About these data: all values are estimated by a machine-learned model of the named method and are neither calculated nor measured. Some random noise has been added.

What does surrogate r2SCAN give for the interfacial segregation energy of a single Sc interstitial at the Tl (hcp)/Si(001) interface (remark: an idealized interface)? -1.9 eV.
System: C with an extra C atom between lattice sites sitting right next to substitutional P (remark: all defects neutral); functional: surrogate HSE06; pair binding energy: 2.9 eV.
The surrogate r2SCAN value of the interface segregation energy (referenced to the dopant inside the semiconductor, negative if the best interface site attracts it) for substitutional C at the boundary between Si(001) and a film of amorphous B0.9Hf0.1O1.55 (remark: an idealized interface; a learned potential made the glass) is -1.0 eV.
According to surrogate r2SCAN, the interfacial dopant segregation energy for an extra S atom between lattice sites at an interface site in the Ba/SiGe(110) stack (remark: an idealized interface) equals -3.8 eV.
For the segregation energy (energy change on moving the dopant from inside the semiconductor to its most stable interface site) for an interface between amorphous Ta0.7La0.3O2.2 and Si(001) containing substitutional Sb (remark: an idealized interface; a learned potential made the glass), the surrogate r2SCAN value is -0.16 eV.
Going by surrogate r2SCAN, the interfacial dopant segregation energy for one Ag atom in an interstitial position in the interfacial region of Mo2C/Si(110) (remark: an idealized interface) should be -1.8 eV.
When the Zn-on-Si substitution at the junction of Mo and Si(110) (remark: an idealized interface) is treated with surrogate r2SCAN, the segregation energy (final minus initial energy as the dopant leaves the semiconductor interior for the best interface site) is -1.8 eV.
Note on Mo(110) on AlPO4(10-12) (berlinite structure) with an amount of B equivalent to 0.94 ML trapped beneath the film (remark: not checked against measurements): relaxed separation energy per unit area with surrogate r2SCAN is about 0.54 J/m².
Next is the nearest-neighbour configuration of a single Ga atom replacing Sn and B occupying one Sn site in SnO, where surrogate HSE06 puts the pairing energy (isolated neutral defects minus neutral pair, positive if bound) at 0.36 eV.
Here the relaxed film-substrate work of separation for Fe(110) deposited over O at an areal density of 3.7 nm^-2 on rock salt-type TiN(001) (remark: not checked against measurements) is given by surrogate r2SCAN as 1.6 J/m2.
Note on an interface holding 1.2e15 S atoms per square centimetre between Cd(0001) and TiO2-ended cubic perovskite-type BaTiO3(001) (remark: not checked against measurements): impurity-modified work of separation with surrogate r2SCAN is 0.0 J/m2.
The surrogate r2SCAN+rVV10 value of the relaxed work of adhesion for an interface holding Cr at 11.7 atoms per nm² between NiAl(110) and Y-ended YB2(0001) (aluminium diboride structure) (remark: this method has passed no lab check, and failed one on pairs that react) is about 2.64 J/m².
